Estimated by a model fitted to DFT

{"compound": "LaScO₃(100) with a Pt₃Si(101̄) overlayer", "method": "ML-estimated r²SCAN+rVV10", "remark": "this method failed a lab check: work of separation", "work of separation (WoS) [J/m2]": 1.69}
{"compound": "AlAs(110) with a NdSF(001) overlayer", "method": "ML-estimated r²SCAN+rVV10", "work of separation (WoS) [J/m2]": 0.81}
{"compound": "Fm-3m ZrC(100) on I41/amd Sn(110)", "method": "ML-estimated r²SCAN+rVV10", "work of separation (WoS) [J/m2]": 1.48}
{"compound": "I4/mmm Ba2ZnN2(101) on P63/mmc CaIn2P2(0001)", "method": "ML-estimated r²SCAN+rVV10", "work of separation (WoS) [J/m2]": 1.02}